Estimates for ideal, clean interfaces

compound & method & remark & result \\
\hline
R-3m PtCoO2(01-12) on I4/mmm Sr2ZnN2(110) & estimated r2SCAN+rVV10 & this method failed a lab check: work of separation & work of separation per unit area 1.5 J/m2 \\
Pnma SrZrO3(001) on R-3 Ba2BiSbO6(11-20) & estimated r2SCAN+rVV10 & - & work of separation per unit area 2.3 J/m2 \\
hexagonal NbB$_{2}$(0001) on a hexagonal Pd$_{2}$Si(11$\bar{2}$1) substrate & estimated r2SCAN+rVV10 & - & work of separation per unit area 4.1 J/m2 \\
rhombohedral KNO$_{3}$(11$\bar{2}$0) on a trigonal SrMg$_{2}$Bi$_{2}$(0001) substrate & estimated r2SCAN+rVV10 & - & work of separation per unit area 0.5 J/m2 \\
tetragonal MoSi$_{2}$(101) on a tetragonal TiH$_{2}$(112) substrate & estimated r2SCAN+rVV10 & - & work of separation per unit area 2.4 J/m2 \\
tetragonal NbIr(100) on a tetragonal V$_{5}$Si$_{3}$(110) substrate & estimated r2SCAN+rVV10 & - & work of separation per unit area 5.3 J/m2 \\
I41/a BaMoO4(101) on P63mc CuI(10-10) & estimated r2SCAN+rVV10 & - & work of separation per unit area 0.4 J/m2 \\
cubic ErMg(111) on a cubic Fe$_{4}$N(100) substrate & estimated r2SCAN+rVV10 & - & work of separation per unit area 3.1 J/m2 \\
orthorhombic BeAl$_{2}$O$_{4}$(010) on a tetragonal Ca$_{4}$As$_{2}$O(001) substrate & estimated r2SCAN+rVV10 & - & work of separation per unit area 1.6 J/m2 \\
cubic PdSb$_{2}$(110) on a cubic LaMg$_{2}$(110) substrate & estimated r2SCAN+rVV10 & - & work of separation per unit area 2.8 J/m2 \\
monoclinic MgWO$_{4}$(010) on a tetragonal CoF$_{2}$(100) substrate & estimated r2SCAN+rVV10 & - & work of separation per unit area 0.7 J/m2 \\
cubic Nb$_{3}$Au(110) on a cubic KCl(110) substrate & estimated r2SCAN+rVV10 & this method failed a lab check: work of separation & work of separation per unit area 0.7 J/m2 \\
Fm-3m Ag(111) on C2221 Y3TaO7(100) & estimated r2SCAN+rVV10 & this method failed a lab check: work of separation & work of separation per unit area 0.7 J/m2 \\
cubic Ag(111) on a rhombohedral CuRhO$_{2}$(01$\bar{1}$2) substrate & estimated r2SCAN+rVV10 & this method failed a lab check: work of separation & work of separation per unit area 1.6 J/m2 \\
P-3m1 Ta2C(0001) on Pm-3m SrTl(111) & estimated r2SCAN+rVV10 & - & work of separation per unit area 2.4 J/m2 \\
rhombohedral RbNdO$_{2}$(10$\bar{1}$4) on a hexagonal CdSe(11$\bar{2}$0) substrate & estimated r2SCAN+rVV10 & - & work of separation per unit area 0.6 J/m2 \\
rhombohedral Bi(01$\bar{1}$2) on an orthorhombic Ni$_{2}$Si(100) substrate & estimated r2SCAN+rVV10 & - & work of separation per unit area 2 J/m2 \\
cubic Ag(110) on a rhombohedral Sr$_{2}$NI(0001) substrate & estimated r2SCAN+rVV10 & this method failed a lab check: work of separation & work of separation per unit area 0.4 J/m2 \\
tetragonal TiGa$_{3}$(001) on a cubic RbI(100) substrate & estimated r2SCAN+rVV10 & this method failed a lab check: work of separation & work of separation per unit area 0.5 J/m2 \\
cubic Nb(110) on a hexagonal NiAs(10$\bar{1}$0) substrate & estimated r2SCAN+rVV10 & - & work of separation per unit area 3.3 J/m2 \\
tetragonal CuAlS$_{2}$(101) on a cubic La$_{2}$O$_{3}$(110) substrate & estimated r2SCAN+rVV10 & - & work of separation per unit area 1.5 J/m2 \\
hexagonal Zr$_{2}$InN(10$\bar{1}$0) on a trigonal SnSe$_{2}$(0001) substrate & estimated r2SCAN+rVV10 & this method failed a lab check: work of separation & work of separation per unit area 1.6 J/m2 \\
cubic ScPt(111) on a cubic Co$_{2}$MnSi(110) substrate & estimated r2SCAN+rVV10 & - & work of separation per unit area 3.3 J/m2 \\
monoclinic BiVO$_{4}$(11$\bar{1}$) on a cubic CaF$_{2}$(111) substrate & estimated r2SCAN+rVV10 & - & work of separation per unit area 0.4 J/m2 \\
cubic NdTe(100) on a cubic HfMo$_{2}$(111) substrate & estimated r2SCAN+rVV10 & - & work of separation per unit area 2.4 J/m2 \\
Re(0001) on SrMoO4(112) (scheelite structure) & estimated r2SCAN+rVV10 & this method failed a lab check: a work of adhesion's change between two substrates & interface separation energy 0.8 J/m2 \\
tetragonal CoGa$_{3}$(111) on a cubic TiRu(111) substrate & estimated r2SCAN+rVV10 & - & work of separation per unit area 4.4 J/m2 \\
tetragonal TaNi$_{2}$(001) on an orthorhombic Ca$_{3}$VN$_{3}$(001) substrate & estimated r2SCAN+rVV10 & this method failed a lab check: work of separation & work of separation per unit area 2.7 J/m2 \\
Ir(001)/TiO$_{2}$(101) (rutile structure) stack & estimated r2SCAN+rVV10 & this method failed a lab check: a work of adhesion's change between two substrates & interface separation energy 2.1 J/m2 \\
Cmcm VB(010) on F-43m GaP(100) & estimated r2SCAN+rVV10 & this method failed a lab check: work of separation & work of separation per unit area 3.6 J/m2 \\
orthorhombic HfTe$_{5}$(010) on a cubic LaSn$_{3}$(110) substrate & estimated r2SCAN+rVV10 & - & work of separation per unit area 0.7 J/m2 \\
Im-3m Nb(100) on I4/mmm Bi2O2Se(112) & estimated r2SCAN+rVV10 & this method failed a lab check: work of separation & work of separation per unit area 3.3 J/m2 \\